# Estimates from a network trained on simulations for real and hypothetical materials (not calculations)

ML-DD-RSH-CAM run on C₃N₄ (carbon nitride) [Fd3̄m, No. 227], N vacancy defect (Vac_N) (remark: further charges may be stable) finished: donor level (0/+) above E_v = 3.03 eV